# Properties predicted by machine learning for known or invented materials (not calculations)

WMo on amorphous Al2O3
functional: ML-DFT-r2SCAN
remark: a learned potential made the glass; this method failed a lab check
WF_eff: 4.00 eV